Estimated by a model fitted to DFT

hexagonal La2O3, nearest-neighbor pair of a La vacancy and a Cd atom occupying a La site by surrogate HSE06 → binding energy (positive if they attract) (Cd_La(-1) + v_La(0) → Cd_La–v_La(-1)) 0.57 eV
cubic GaAs, Hf on the Ga sublattice next to one In atom in place of a host Ga atom by ML-estimated HSE06 → binding energy (positive if they attract) (Hf_Ga(+1) + In_Ga(0) → Hf_Ga–In_Ga(+1)) 0.01 eV
α-Al2O3, vacant O site next to the Sn_Al substitutional defect by ML-HSE06 → binding energy of the -2 complex 2.45 eV
zinc-blende InP, Hf substituting for In adjacent to C occupying one P site by ML-HSE06 → charge-neutral pair binding energy 1.77 eV
rock-salt MgO, first-neighbour pair formed by a vacant Mg site and the Ca_Mg substitutional defect by ML-predicted HSE06 → binding energy of the complex formed via Ca_Mg(0) + v_Mg(+1) → Ca_Mg–v_Mg(+1) 0.68 eV
wurtzite AlN (P63mc), Re on Al's site next to interstitial vanadium (V, which isn't a vacancy) by estimated HSE06 → binding energy of the complex for E_F at the CBM (> 0 is attractive) 1.63 eV
monoclinic HfO2 (P21/c), Be on Hf's site next to Ti on Hf's site by estimated HSE06 → binding energy (positive if they attract) (Be_Hf(-2) + Ti_Hf(-2) → Be_Hf–Ti_Hf(-4)) -0.53 eV
hexagonal GaN, extra Li atom between lattice sites immediately neighbouring C on the Ga sublattice by ML-estimated HSE06 → fixed-charge binding energy for C_Ga(+1) + Li_i(+1) → C_Ga–Li_i(+2) 0.32 eV